Estimates from a network trained on simulations for real and hypothetical materials

[ML-r²SCAN+rVV10] amorphous P69Al31 oxide (remark: a learned potential made the glass): density = 2.46 g/cm³
[ML-r²SCAN+rVV10] interface between Ga(010) and TaC(001) (remark: this method failed a lab check): work of separation = 1.60 J/m²
[ML-r²SCAN+rVV10] NbRhGe (F-43m, #216), neutral V_Rh, Rh-rich: formation energy = 4.28 eV
[ML-r²SCAN+D4] BeAlCrSe4 (Imma, #74), (010) surface plane: surface energy = 0.68 J/m²
[ML-r2SCAN] Y2Ir3In (R-3m, #166): shear modulus = 62 GPa
[ML-r²SCAN+rVV10 with HSE06 band edges] VTc(110)/SiO2(100) [I-42d] stack (remark: this method failed a lab check): electron barrier = 3.03 eV
[ML-r²SCAN+rVV10] Bi2TeAs6 (R-3m, #166): formation energy = 0.03 eV per atom
[ML-r²SCAN with HSE06 band edges] α-Ga2O3(0001) covered by Os (remark: this method failed a lab check): electron barrier = 1.31 eV